Q: What does an ML model of a learned potential give for amorphous GeSiTe (atomic ratio Ge:Si:Te = 27:12:61)?
A: The density (d) is 4.9 g cm⁻³.

Task: estimate the ML-r2SCAN result for RhNa<sub>2</sub>H<sub>5</sub> (#62).
Answer: high-frequency dielectric constant 3.6

Task: estimate the ML-r2SCAN+rVV10 result for the (0001) surface of ordered HgTe<sub>0.8</sub>S<sub>0.2</sub> (#156).
Answer: surface energy σ 0.2 J/m^2

Task: estimate the ML-r2SCAN with HSE06's shift result for amorphous Al–Nb–La–O (24.6 at.% Al, 9.4 at.% Nb, 2.2 at.% La and 63.8 at.% O) (remark: a learned potential made the glass; this method failed a lab check).
Answer: predicted E<sub>g</sub> (Tauc) 4.5 eV

Task: estimate the ML-r2SCAN result for Mg<sub>2</sub>Rb<sub>2</sub>TeO<sub>6</sub> (#15).
Answer: optical dielectric constant calculated with r2SCAN 2.9

Task: estimate the ML-r2SCAN result for sodium cadmium gallium fluoride (NaCdGaF₆) (P3̄1c).
Answer: effective hole mass 12 m₀

Q: What does ML-r2SCAN+rVV10 with HSE06 band edges give for an Ag<sub>2</sub>F(01-11)/MgIn<sub>2</sub>S<sub>4</sub>(100) stack (remark: this method failed a lab check)?
A: The Schottky barrier to the conduction band is 0.7 eV.

Task: estimate the ML-r2SCAN result for lead tungstate (#14).
Answer: optical dielectric constant calculated with r2SCAN 4.8

Q: What does ML-r2SCAN give for the (105) surface of PaBa<sub>2</sub>KO<sub>5</sub> (#71) (from the bulk band edges)?
A: The valence band maximum below the vacuum level is 3.9 eV.

Task: estimate the ML-HSE06+SOC result for an Al<sub>0.5625</sub>Ga<sub>0.4375</sub>P/Al<sub>0.75</sub>Ga<sub>0.25</sub>As<sub>0.6875</sub>P<sub>0.3125</sub> heterostructure grown on InAs(110) (remark: this method failed a lab check).
Answer: valence band lineup (Al<sub>0.5625</sub>Ga<sub>0.4375</sub>P measured from Al<sub>0.75</sub>Ga<sub>0.25</sub>As<sub>0.6875</sub>P<sub>0.3125</sub>) -0.1 eV

Task: estimate the ML-r2SCAN with HSE06 band edges result for a Ga atom occupying a Cd lattice site (Ga<sub>Cd</sub>) in CdCuAgSiS<sub>4</sub> (#82) (defect formation energy minimized over growth conditions) (remark: further charges may be stable).
Answer: defect formation energy at mid-gap 0.6 eV

Q: What does ML-HSE06 give for the (100) surface of Bi2InOsO7 (Amm2) (from the bulk band edges)?
A: The valence band maximum below the vacuum level is 5.5 eV.